According to ML-hybrid DFT (HSE06), monoclinic Ba4GeSiO8 (P2_1/m) has a predicted band gap E_g of 5.65 eV.